# Output of a DFT surrogate for possibly hypothetical materials (not simulated directly)

When Na5Pu3Al2Se7S3 [R3m] (temperature: 300) is calculated with ML-r²SCAN, the mean lattice thermal conductivity with one isotope of each element at 300 K by the Boltzmann equation in r2SCAN is 1.20 W/(m K). We ran ML-r²SCAN on BaCa2(CS3)2F2 [Cmcm] (calculated at 300 K) and found that its isotopically pure lattice thermal conductivity is 1.06 W/(m K). We ran ML-r2SCAN+rVV10 on CsNdMgTe3 [Cmcm] and found that its mean lattice thermal conductivity with one isotope of each element at 300 K by the Boltzmann equation in r2SCAN is 0.92 W/(m K). When SrAsWO6 [P4_2nm] (calculated at 300 K) is calculated with ML-r2SCAN+U, the isotopically pure lattice thermal conductivity is 2.76 W/(m K). We ran ML-r²SCAN on Rh2Fe4O9 [C2/m] and found that its mean lattice thermal conductivity with one isotope of each element at 300 K by the Boltzmann equation in r2SCAN is 14.5 W/(m K). We ran ML-r²SCAN on SrCuHg2F8 [P-1] (at 300 K) and found that its isotopically pure lattice thermal conductivity is 1.24 W/(m K). When Fe3F8·2H2O [P-1] (at 300 K) is calculated with ML-r2SCAN+U, the isotopically pure lattice thermal conductivity is 2.71 W/(m K). We ran ML-r2SCAN+rVV10 on HfPd2O6 [P-31m] (at 300 K) and found that its isotopically pure lattice thermal conductivity is 24.8 W/(m K). When Cs2GaBS4 [I-4] (calculated at 300 K) is calculated with ML-r²SCAN, the isotopically pure lattice thermal conductivity is 1.06 W/(m K). When Hf2Bi2Sb2PbS2O9 [P-1] (calculated at 300 K) is calculated with ML-r2SCAN+rVV10, the isotopically pure lattice thermal conductivity is 1.72 W/(m K). When GaGeH3CO3 [R-3] (calculated at 300 K) is calculated with ML-r²SCAN, the isotopically pure lattice thermal conductivity is 5.6 W/(m K). When CuC10O2N2H8S2 [P-1] (temperature: 300) is calculated with ML-r2SCAN+rVV10, the mean lattice thermal conductivity with one isotope of each element at 300 K by the Boltzmann equation in r2SCAN is 1.79 W/(m K). We ran ML-r2SCAN+rVV10 on Ca8YbAs6 [R-3] (calculated at 300 K) and found that its isotopically pure lattice thermal conductivity is 2.03 W/(m K). When HgIn2Te4 [P1] (calculated at 300 K) is calculated with ML-r2SCAN+rVV10, the isotopically pure lattice thermal conductivity is 1.15 W/(m K). When Zn2TiO4 [C2/m] is calculated with ML-r²SCAN, the mean lattice thermal conductivity with one isotope of each element at 300 K by the Boltzmann equation in r2SCAN is 5.9 W/(m K). We ran ML-r²SCAN on Lu2MgTiO6 [P2_1/c] (calculated at 300 K) and found that its isotopically pure lattice thermal conductivity is 4.6 W/(m K).